formula  space group  case  method  remark  result
LuNbO4  I41/a  -  ML-r2SCAN  -  estimated band gap 4.2 eV
interface between TiN (001) and PbWO4 (001)  -  -  ML-r2SCAN+rVV10 with HSE06 band edges  -  n-type barrier height 0.6 eV
glassy Al0.5Zr0.26Hf0.24O0.84N0.61  -  -  ML-r2SCAN  a learned potential made the glass  ε_s 18
Cu  Fm-3m  dilute Te solute  ML-r2SCAN  -  enthalpy of dissolution of the solute from its elemental form 1.3 eV
SnPdNi2  Fm-3m  -  ML-r2SCAN  -  Drude plasma energy ħΩ_p 6.3 eV
TcAcCaN4 (001)  P2_1/m  -  ML-r2SCAN+rVV10  -  E_surf 0.8 J m-2
AgSr6Ba3F21  Ibca  -  ML-r2SCAN  -  effective mass of holes 13 m0
GaMg6NaO8  Fm-3m  -  ML-HSEsol  -  estimated band gap 6.0 eV
YxBi1−xScO3 (x = 0.5)/BiInO3 heterojunction (substrate: SrTiO3(001))  -  -  an ML model of a dielectric-dependent hybrid+SOC  this method failed a lab check  barrier height for electrons going from Y0.5Bi0.5ScO3 to BiInO3 -0.7 eV
silver (Ag)  -  isolated In solute atom  ML-r2SCAN  -  enthalpy of dissolution of the solute from its elemental form -0.3 eV
Ir3B (11-20)  R-3c  -  ML-r2SCAN  -  E_vac − E_F 5.2 eV
Y5TeSe4  R-3m  -  ML-r2SCAN+rVV10  -  estimated band gap 0.0 eV
MoSc3N4  P2/c  -  ML-HSE06 with spin-orbit coupling where it matters, averaged at 300 K, over all directions  -  average hole effective mass (HSE06) 1.0 m0
glassy Si0.56Al0.4B0.04O0.68N0.73  -  -  ML-r2SCAN  a learned potential made the glass  ε_s 8
Mn4P2Se2O15  C2  -  ML-r2SCAN+rVV10  -  formation enthalpy -1.9 eV/atom
CuCs3F12  P-1  -  ML-PBEsol+U  -  high-frequency dielectric constant 3.1